Machine-learning estimates for materials that may not exist:

ML-r2SCAN gives MgTe3Pd2Pt7 in Imm2 a plasma frequency of 3.37 eV.
ML-r2SCAN predicts that Ru in Ti at 900 K has a free energy of segregation to grain boundaries of -0.53 eV.